ML-r2SCAN+U gives SrCaCrO5 (space group C2/c) a hole effective mass m_p* of 3.01 m_0.
ML-r2SCAN+rVV10 gives PdSnS4 (space group R-3m) a hole effective mass m_p* of 1.06 m_0.
ML-DFT-r2SCAN gives Cd3(AsO4)2·4H2O (space group P-1) a hole effective mass m_p* of 8.6 m_0.
ML-r2SCAN+rVV10 gives C14H8N4S2 (space group P21/c) a hole effective mass m_p* of 4.6 m_0.
ML-DFT-r2SCAN predicts that SrMg2P6O18 (space group C2/c) has a hole effective mass m_p* of 10.7 m_0.
ML-r2SCAN+rVV10 gives Ga2TeSeS (space group Cc) a hole effective mass m_p* of 0.86 m_0.
ML-r2SCAN+rVV10 predicts that GaSI (space group Pmn21) has a hole effective mass m_p* of 1.23 m_0.
ML-r2SCAN+rVV10 predicts that C6H16Cl6HfN2S2 (space group P21/c) has a hole effective mass m_p* of 9.7 m_0.
ML-r2SCAN+rVV10, averaged at 300 K predicts that SmEuY2O6 (space group Pnma) has an average effective mass of holes of 5.6 m_0.
ML-DFT-r2SCAN gives Rb2SiAs4O13 (space group P-1) a hole effective mass m_p* of 8.8 m_0.
ML-r2SCAN+rVV10 gives Cs5TaS4F2 (space group Amm2) a hole effective mass m_p* of 5.2 m_0.
ML-DFT-r2SCAN gives CeGdCa2As2O2 (space group P4mm) a hole effective mass m_p* of 15.5 m_0.
ML-DFT-r2SCAN gives Be4Si3CN8 (space group P1) a hole effective mass m_p* of 1.54 m_0.
ML-DFT-r2SCAN predicts that ZnWNF5 (space group P4) has a hole effective mass m_p* of 3.5 m_0.
ML-HSE06 with spin-orbit coupling where it matters, averaged at 300 K, over all directions predicts that LiSr3GaAs2S2 (space group P2/m) has an avg. m_h* at the HSE06 level of 0.45 m_0.
ML-DFT-r2SCAN predicts that TiSn2H6S3O18 (space group P-1) has a hole effective mass m_p* of 7.3 m_0.
ML-r2SCAN+rVV10 predicts that Cs2AgLaCl6 (space group Fm-3m) has a hole effective mass m_p* of 1.24 m_0.
ML-r2SCAN+rVV10 predicts that RbAgCeS3 (space group Cmcm) has a hole effective mass m_p* of 1.94 m_0.
ML-DFT-r2SCAN gives Rb5Sn3IO12 (space group F-43m) a hole effective mass m_p* of 5.2 m_0.
ML-r2SCAN+U predicts that Rb2Mn3O7 (space group P-1) has a hole effective mass m_p* of 9.9 m_0.
ML-DFT-r2SCAN predicts that RbNpO4 (space group I41/a) has a hole effective mass m_p* of 5.2 m_0.
ML-r2SCAN+U predicts that HfNi9Pb2O15 (space group P-3m1) has a hole effective mass m_p* of 2.66 m_0.
ML-r2SCAN+rVV10 gives Cs2Tb2BeCdTe6 (space group P-3m1) a hole effective mass m_p* of 0.56 m_0.
ML-DFT-r2SCAN gives arsenopyrite-type FeAsTe a hole effective mass m_p* of 2.57 m_0.